{"formula": "potassium vanadium trioxide", "sg": "P21/c", "xc": "ML-r²SCAN", "static relative permittivity": 7.5}
{"formula": "elemental phosphorus", "sg": "Pm-3n", "xc": "ML-r²SCAN", "static relative permittivity": 6.33}
{"formula": "NaBa2ReN4", "sg": "P21/m", "xc": "ML-r²SCAN", "static relative permittivity": 13.1}
{"formula": "YBiO3", "sg": "R-3", "xc": "ML-r2SCAN, with HSE06's ε∞", "static relative permittivity": 21.5}
{"formula": "Ni4PbW2O12", "sg": "R-3", "xc": "ML-r²SCAN", "static relative permittivity": 18.4}
{"formula": "Li2Ta2TeO9", "sg": "R3c", "xc": "ML-r²SCAN", "static relative permittivity": 32.5}
{"formula": "Na5Ag3S4", "sg": "C2", "xc": "ML-r2SCANh", "static relative permittivity": 8.6}
{"formula": "RbLiBiF6", "sg": "P-31c", "xc": "ML-r²SCAN", "static relative permittivity": 6.9}